LiIn3IF3 (space group P1), (001) surface by ML-r²SCAN → adsorption energy of H by r2SCAN 0.63 eV
RbBiSi(CN₂)₄ (space group I4̄) by ML-r²SCAN → electronic permittivity by r2SCAN 3.29
NaTa₃Sn₇Sb₆As₂ (space group P6/mmm) by ML-r2SCAN+rVV10 → predicted band gap 0.00 eV
Fm-3m CdF2(110) on Fm-3m CaS(100) by ML-r2SCAN+rVV10 with HSE06 band edges → valence offset (film less substrate) -3.78 eV
KLaP₂S₆ (space group P2₁/c) by ML-HSE06 → energy of formation -1.18 eV per atom
junction between In₀.₂₅Al₀.₇₅N and Al₀.₈₇₅Ga₀.₁₂₅N grown on AlN(0001) by ML-HSE06 + spin-orbit coupling (remark: this method failed a lab check) → electron barrier from the first layer into the second 1.27 eV
Cs₅Nb₂S₄Br₉ (space group Immm) by ML-r2SCAN and r2SCAN+rVV10 → static permittivity 5.84
LaCrO₄Cl (space group C2/m), at 300 K by ML-r2SCAN+U → isotopically pure lattice thermal conductivity 1.61 W/(m K)
double-layer V₂PtSe₄ by ML-r2SCAN+rVV10 (remark: this method failed a lab check) → work of separation 0.397 J/m²
Sr3GaP3 (space group Cmce), at 300 K by ML-r²SCAN → isotopically pure lattice thermal conductivity 2.35 W/(m K)
Fe₂Au₃B (space group I4mm) by ML-r²SCAN → plasma frequency 4.28 eV
BaAl₂Te₄(100)/Bi₂Te₂Se(0001) interface by ML-r2SCAN+rVV10 with HSE06 band edges → valence offset (film less substrate) -0.42 eV
amorphous Na₀.₂₆As₀.₃₂P₀.₁₈Se₀.₂₄ by ML-r²SCAN (remark: a learned potential made the glass) → static dielectric constant 13.1
amorphous As₀.₁₄Te₀.₁₈Se₀.₆₈ by ML-r2SCAN+D3 (remark: a learned potential made the glass) → formation energy 0.06 eV/atom
junction between KTaO₃ and PbSnO₃ grown on Ba₀.₅Sr₀.₅HfO₃(001) by an ML model of a dielectric-dependent hybrid + spin-orbit coupling (remark: this method failed a lab check) → hole barrier from the first layer into the second -0.30 eV
1L PbI₂ contacted by CuZn(110) by ML-r2SCAN+rVV10 → unrelaxed work of separation 0.27 J/m²
Y₅Mg₉Al₂Co₂ (space group C2/m) by ML-r²SCAN → plasma frequency 2.36 eV
amorphous Hf₀.₃₇W₀.₃₄Ga₀.₂₃Si₀.₀₆O₂.₂₂₅ by ML-r2SCAN+rVV10 (remark: a learned potential made the glass) → formation energy -2.72 eV/atom
amorphous Al₀.₀₉Ge₀.₁Sb₀.₁₇Te₀.₆₄ by an ML model of a learned potential → density 5.53 g/cm³
amorphous SiBOxNy (Si:B = 83:17, O:N = 94:6) by ML-r2SCAN+rVV10 (remark: a learned potential made the glass) → density 2.19 g/cm³
Sc₁₆MnAl₉Ga₃Ru₃ (space group P4̄m2) by ML-r²SCAN → predicted band gap 0.00 eV
Cmc21 MoP2(111) on F-43m ZnS(100) by ML-r2SCAN+rVV10 with HSE06 band edges (remark: this method failed a lab check) → electron barrier 1.79 eV
ErMg2ScP2 (space group P-6) by ML-r²SCAN → plasma frequency 2.27 eV
Ba₈Eu₃In₉Ag₂Au₂ (space group Immm) by ML-r²SCAN → resistivity at 300 K 133 μΩ cm